Output of a DFT surrogate for real and hypothetical materials (not simulated directly):

Crystal & Method & Valence offset (film less substrate) [eV] \\
\hline
Pnma BaCu₂S₂(100)/R3̄m CuCrO₂(11̄02) junction & ML-r²SCAN+rVV10 with HSE06 band edges & 0.82 \\